Learned estimates of DFT results for materials that may not exist:

C12H18BrNO3 (P21); ML-r2SCAN+rVV10; electron DOS effective mass 8.1 m_0